{"formula": "triclinic Al3ZnSiSe7", "sg": "P-1", "xc": "ML-r2SCAN+rVV10 and r2SCAN", "e⁻ polaron eff. mass [mₑ]": 0.6}
{"formula": "AgGe2AuO2", "sg": "P21/c", "xc": "ML-DFT (r2SCAN)", "e⁻ polaron eff. mass [mₑ]": 0.9}
{"formula": "monoclinic HgGa4O7", "sg": "C2/c", "xc": "ML-DFT (r2SCAN)", "e⁻ polaron eff. mass [mₑ]": 0.5}
{"formula": "Tl2Sn2Se3", "sg": "C2/c", "xc": "ML-r2SCAN+rVV10 and r2SCAN", "e⁻ polaron eff. mass [mₑ]": 0.29}
{"formula": "K2MgSiSe3O", "sg": "Cm", "xc": "ML-DFT (r2SCAN)", "e⁻ polaron eff. mass [mₑ]": 0.5}
{"formula": "Ba9Ca2Mg10N14", "sg": "Imm2", "xc": "ML-DFT (r2SCAN)", "e⁻ polaron eff. mass [mₑ]": 0.9}
{"formula": "monoclinic Cs5CrO4(OH)", "sg": "C2/m", "xc": "ML-DFT (r2SCAN)", "e⁻ polaron eff. mass [mₑ]": 12}
{"formula": "orthorhombic Te2SO7", "sg": "Pmn2_1", "xc": "ML-r2SCAN+rVV10 and r2SCAN", "e⁻ polaron eff. mass [mₑ]": 2.6}